formula & space group & theory & plasma frequency [eV] \\
\hline
HfTiAg4 & P4/mmm & ML-r²SCAN & 2.72 \\
Ca2Pt4Al3Si & I41md & ML-r²SCAN & 4.53 \\